* Al23Si15.4O54.2N7.4 glass: ML-HSE06 (remark: a learned potential made the glass) estimated E_g including tail states 4.70 eV
* gallium-germanium-silicon-tellurium glass (21 at.% Ga, 29 at.% Ge, 6 at.% Si and 44 at.% Te): ML-r²SCAN+D3 (remark: a learned potential made the glass) estimated electronic gap not counting tail states 1.20 eV